Estimated by a model fitted to DFT

Compound & Space group & System & Method & Result \\
\hline
alpha-Al2O3 & - & complex of B on the Al site and substitutional C on the Al sublattice & estimated HSE06 & binding energy (positive if they attract) (B_Al(0) + C_Al(+1) → B_Al–C_Al(+1)) 0.98 eV \\
bixbyite In2O3 & Ia-3 & complex of a single K atom replacing In and the Ba_In substitutional defect at nearest-neighbour separation & estimated HSE06 & energy released by the reaction Ba_In(-1) + K_In(-2) → Ba_In–K_In(-3) -0.46 eV \\
polar orthorhombic HfO2 & - & interstitial N and one Cu atom in an interstitial position side by side & ML-estimated HSE06 & energy gain upon Cu_i(-3) + N_i(-1) → Cu_i–N_i(-4) 0.29 eV \\
zircon-type ZrSiO4 & - & empty Si lattice site in the first coordination shell of the Sc-on-Zr substitution & surrogate HSE06 & binding energy (positive if they attract) (Sc_Zr(-1) + v_Si(-4) → Sc_Zr–v_Si(-5)) -1.2 eV \\